Machine-learning estimates, not calculations

{"formula": "anatase TiO2", "case": "interstitial W atom in the +2 charge state", "xc": "estimated HSE06", "diffusion barrier [eV]": 1.93}
{"formula": "β-Ga2O3", "case": "interstitial Ta carrying total charge +4", "xc": "ML-predicted r2SCAN", "migration barrier [eV]": 1.39}
{"formula": "zinc-blende GaP", "case": "substitutional Ag on the Ga site adjacent to an extra P atom between lattice sites", "xc": "estimated HSE06", "binding energy (positive if they attract) (between neutral defects) [eV]": 2.06}
{"formula": "diamond", "case": "extra Cu atom between lattice sites directly beside Sn substituting for C", "xc": "ML-estimated HSE06", "remark": "shallow levels aren't counted", "location of ε(0/-1) above the valence band edge [eV]": 4.07}